Estimates, from a fitted model

# ML-estimated band gap [eV]; ML-estimated static dielectric constant; ML-estimated energy of formation [eV/atom]; ML-estimated volume modulus [GPa]; ML-estimated Knoop hardness [GPa]
Eu0.6Ho0.4NiO3 0.77 23 -2.40 185 10.5
Nd0.25Gd0.75YO3 5.56 19 -3.86 149 7.9
BiCoAs 0.08 39 -0.13 113 5.5
Zn4In2Te2S5 2.34 10 -0.78 49.2 2.23
DyLuP10 0.69 14 -0.63 67 5.6
Zn4Fe0.85Mg0.15O5 3.21 9 -1.81 142 5.1
BiTe3 0.16 66 -0.12 33.0 0.83
Sm4DyGa3S12 2.35 17 -1.81 74 3.91
Ga3Te0.94S2.06 2.14 10 -0.83 35.7 1.36
Y0.06Ce1.94O3 2.59 20 -3.77 114 7.4
Rb2Pd3S4 1.66 10 -0.80 24.3 1.47
NaSmSe2 2.85 13 -1.91 39.1 1.65
Bi0.1Y0.9TiO3 1.16 18 -3.50 167 12.0
CaLu2As2O7 3.98 11 -2.79 86 5.5
FeBiCl6 2.10 9 -1.02 16.5 1.14
Rb4Bi16Te26MoS2 0.22 76 -0.33 30.0 0.69